Task: estimate the ML-r²SCAN with HSE06's shift result for amorphous Sn39Si35Ge26 oxide (remark: a learned potential made the glass; this method failed a lab check).
Answer: estimated Tauc gap 3.58 eV

Q: What does ML-r²SCAN give for the (0001) surface of Na2Te (P63/mmc)?
A: The ionization energy is 3.63 eV.

Q: What does ML-r²SCAN give for Tl2Sr4O6(CO3) (Cm)?
A: The hole mass is 4.7 m_e.

Q: What does ML-r²SCAN+rVV10 with HSE06 band edges give for BaWO4(101) covered by Au(001)?
A: The electron barrier is 3.65 eV.

Q: What does ML-r²SCAN give for the (001) surface of Cu2TiS4 (Imma)?
A: The work function is 5.92 eV.

Q: What does ML-DD-RSH-CAM with spin-orbit coupling give for YAuO2 (R-3m)?
A: The estimated band gap is 4.39 eV.

Task: estimate the ML-r²SCAN+rVV10 result for Fr2KLaBr6 (Fm-3m).
Answer: mean electron effective mass 10.3 m_e

Q: What does ML-r²SCAN+rVV10 give for the (201) surface of Al8SnGeSb4Te2 (C2/m) (from the bulk band edges)?
A: The ionization energy is 5.00 eV.

Q: What does ML-r²SCAN give for the Mg3Al4GeB4 (103) surface (Immm)?
A: The work function is 3.82 eV.

Task: estimate the ML-r²SCAN+rVV10 result for PbP2S6 (R3) (remark: without LO-TO splitting).
Answer: highest zone-center phonon frequency 595 cm-1

Task: estimate the ML-r²SCAN result for melt-quenched amorphous Al0.48Si0.35Y0.17O1.675 (remark: a learned potential made the glass).
Answer: estimated gap with tail states 4.49 eV

Q: What does ML-r²SCAN give for the Ti2Cu2Pb10O17 (10-2) surface (P1) (from the bulk band edges)?
A: The ionization energy is 4.69 eV.